# Values estimated by a neural network

rhombohedral LuBiTe₃ (space group R3m, No. 160), (112̄0) slab
functional: ML-r²SCAN+rVV10
IP: 5.06 eV

trigonal VSi₈W₃ (space group P3̄m1, No. 164), (011̄1) slab
functional: ML-DFT-r2SCAN
surface energy σ: 2.21 J/m^2

tetragonal NiRhIrSb (space group P4mm, No. 99)
functional: ML-DFT-r2SCAN
modulus of rigidity (G): 84 GPa

trigonal NaCaNd₃O₆ (space group P321, No. 150)
functional: ML-DFT-HSE06
remark: 4f levels left out
estimated band gap: 5.21 eV

crystalline Ti₃YN₄/hafnium oxide
functional: ML-DFT-r2SCAN
remark: a learned potential made the glass
unrelaxed work of separation: 1.99 J/m^2

iron/aluminum antimonide (110) Schottky junction
functional: ML-DFT-r2SCAN
specific interfacial energy: 3.38 J/m^2

β-In₀.₂₅Ga₁.₇₅O₃/β-AlIn₀.₅Ga₀.₅O₃ heterojunction (substrate: β-AlGaO₃(2̄01))
functional: an ML model of a dielectric-dependent hybrid + spin-orbit coupling
remark: this method failed a lab check
CBM of β-AlIn₀.₅Ga₀.₅O₃ relative to β-In₀.₂₅Ga₁.₇₅O₃: 0.29 eV

orthorhombic PtF₄ (space group Fdd2, No. 43), O-on-F substitution
functional: ML-DFT-HSE06
remark: further charges may be stable
trap level Et − Ev (0/-1): 2.67 eV

IrAl (space group Pnma), (011) surface
functional: ML-RPBE
Ead of H using RPBE: -0.43 eV

monoclinic PrAg₄Po₈Bi₇O₂₈ (space group Pm, No. 6)
functional: ML-DFT-r2SCAN
compression modulus: 60 GPa

a-Hf₀.₇₃Al₀.₁₈La₀.₀₉Ox
functional: ML-r²SCAN+rVV10
remark: a learned potential made the glass
formation energy per atom (E_form): -3.67 eV per atom

bilayer Pt2BiTe2
functional: ML-r²SCAN+rVV10
remark: this method failed a lab check
work of separation: 0.576 J/m^2

cubic BaGaPbTaO₆ (space group F4̄3m, No. 216)
functional: ML-DFT-HSE06
optical dielectric constant: 4.97

tetragonal MnGe (space group P4/mmm, No. 123), (212) slab
functional: ML-DFT-r2SCAN
surface energy σ: 0.84 J/m^2

tetragonal In₃GaP₄ (space group I4̄2m, No. 121), (110) slab
functional: an ML model of the study of adsorption in HSE06+D4 (starting from r²SCAN's structures)
F adsorption energy (HSE06+D4): -0.29 eV

BaNb2MoO6 (space group Cmcm), (101) surface, from the bulk band edges
functional: ML-DFT-r2SCAN
IP: 3.64 eV

rhombohedral YSc₃Cd₂Ga₃ (space group R3m, No. 160), neutral vacancy on the Cd sublattice, Cd-rich limit
functional: ML-DFT-r2SCAN
formation energy: 1.22 eV

orthorhombic La₅AmSb₄Se₂I₃ (space group Immm, No. 71)
functional: ML-r²SCAN+rVV10
estimated band gap: 0.00 eV

orthorhombic Bi₆Mg₂Ga (space group Immm, No. 71)
functional: ML-DFT-r2SCAN
heat of formation: -0.01 eV per atom

Rb₂CaH₄ (001) grown on terbium (101̄0)
functional: ML-r²SCAN+rVV10
remark: this method failed a lab check
work of separation: 0.84 J/m^2

rhombohedral Hf₃TiSe₈ (space group R3̄m, No. 166)
functional: ML-r²SCAN+rVV10
electron band mass: 0.59 m₀

Pnma Sb2S3(100) on I4/mcm SrS2(112)
functional: ML-r²SCAN+rVV10 with HSE06 band edges
VBM of Sb₂S₃ relative to SrS₂: -0.90 eV

Mg in the Cu matrix (T = 600 K)
functional: ML-DFT-r2SCAN
Gibbs free energy of grain boundary segregation: -0.46 eV

platinum (001) on beryllium aluminate (100) (olivine structure)
functional: ML-r²SCAN+rVV10
remark: this method failed a lab check
work of separation: 1.84 J/m^2